Surrogate-model predictions for materials that may not exist.

Calculations on the Pd(111)/ML SnSe contact with ML-r2SCAN+rVV10 with HSE06 band edges (remark: this method failed a lab check) yield an electron barrier of 0.71 eV. Calculations on C2/m CuAl(001) on C2/m Ga4GeO8(20-1) with ML-r2SCAN+rVV10 (remark: this method failed a lab check) yield a work of separation of 1.12 J/m². With ML-r2SCAN+rVV10, we obtain for AgGa3P2Te2(0 0 1) surface in P-4m2 (from the bulk band edges) an ionization energy of 4.12 eV. With ML-r2SCAN+rVV10 with HSE06 band edges, we obtain for cubic CdSe(110) with a hexagonal Zr5Si3(0001) overlayer (remark: this method failed a lab check) an electron barrier of -0.25 eV. Calculations on Li in an interstitial position (Li(i)) in MgGeO3 in C2/c (in the growth environment that most promotes this defect) with ML-r2SCAN with HSE06 band edges (remark: further charges may be stable) yield a formation energy with Fermi level in mid gap of 0.37 eV. Calculations on Mg3CdPd4Se4O24 in Pc with ML-r2SCAN+rVV10 yield a formation energy of -1.08 eV per atom. With ML-r2SCAN+rVV10, we obtain for a-Ti42Al35Sn12N11 (mass density 2.866 g cm⁻³) (remark: a learned potential made the glass) a Young's modulus of 161 GPa. Calculations on a Ho-on-Cu substitution in kesterite-type Cu2MgSnSe4 (in the growth that favours it most) with ML-r2SCAN with HSE06 band edges (remark: further charges may be stable) yield a formation energy with Fermi level in mid gap of 2.01 eV. Calculations on MnRh2F5 in C2/c with ML-r²SCAN yield an electron effective mass of 2.24 electron masses. Calculations on F5Ir3 in P4/ncc with ML-r²SCAN yield a shear modulus of 27.2 GPa. With ML-RPBE, we obtain for ScGa3(2 1 1) surface in Pm-3m an adsorption energy of H by RPBE of 0.10 eV. Calculations on bilayer Nb2Te3 with ML-r2SCAN+rVV10 (remark: this method failed a lab check) yield a work of separation of 0.369 J/m². With ML-r²SCAN, we obtain for Mg2BTaO6 in R3 (at 300 K) an isotopically pure lattice thermal conductivity of 8.8 W/(m K). Calculations on CuMgP2O7 in P21/c with ML-r²SCAN yield an estimated band gap of 1.68 eV. With ML-r2SCAN+rVV10, we obtain for YSb5Te6(1 0 -1) surface in C2/m a work function of 4.33 eV. Calculations on cubic Ge(110) with a tetragonal NbAs(001) overlayer with ML-r2SCAN+rVV10 with HSE06 band edges (remark: this method failed a lab check) yield an electron barrier of 0.75 eV. Calculations on the (041) surface of Sc2Rh5Ge in Pbam with ML-RPBE yield an adsorption energy of H by RPBE of -0.83 eV. Calculations on cubic ScPtSb(110)/hexagonal Al5C3N(0001) with ML-r2SCAN+rVV10 with HSE06 band edges yield a valence offset (film less substrate) of 1.73 eV. With ML-r²SCAN, we obtain for Y6V18Ni8Pt3Rh in Immm a bulk modulus of 144 GPa. Calculations on a-N68B11Ta13W8 with ML-r²SCAN (remark: a learned potential made the glass) yield a density of 7.21 g/cm³. Calculations on HfLu2N3 in P-3m1 with ML-r²SCAN yield an estimated band gap of 0.00 eV. With ML-r2SCAN+rVV10, we obtain for In2AlN3(0 0 1) surface in I-4m2 a surface energy of 2.30 J/m². With ML-r2SCAN with HSE06 band edges, we obtain for La substituting for Si (LaSi) in olivine-type Ca2SiS4 (in the growth environment that most promotes this defect) (remark: further charges may be stable) a formation energy with Fermi level in mid gap of 1.92 eV. Calculations on P63/mmc Lu(10-10) on P6/mmm ThNi2(10-11) with ML-r2SCAN+rVV10 (remark: this method failed a lab check) yield a work of separation of 2.79 J/m². With ML-r²SCAN, we obtain for amorphous 98.5SiO2–1.5Y2O3 (mol%) (remark: a learned potential made the glass) a formation energy of -2.94 eV/atom. With ML-r²SCAN, we obtain for Na8Hg3RhS12 in Pc a bulk modulus of 25.3 GPa. With ML-r2SCAN+rVV10, we obtain for amorphous 67.4SiO2–10.9Al2O3–18.3BaO–3.4La2O3 (mol%) (remark: a learned potential made the glass) a Young's modulus of 65 GPa. With ML-r²SCAN, we obtain for La2MgFe2 in C2/m a plasma frequency of 1.76 eV. Calculations on high-pressure UO3(0 1 0) surface with ML-r²SCAN yield an ionization energy of 7.69 eV. Calculations on Pt3Tc in contact with amorphous ZrO2 with ML-r²SCAN (remark: a learned potential made the glass) yield a unrelaxed work of separation of 1.99 J/m². With an ML model of a learned potential, we obtain for amorphous Ta42Y33Ti25 oxide a density of 5.94 g/cm³. With ML-r²SCAN, we obtain for Zr10Bi3BCS3 in P3m1 a formation energy of -1.02 eV per atom.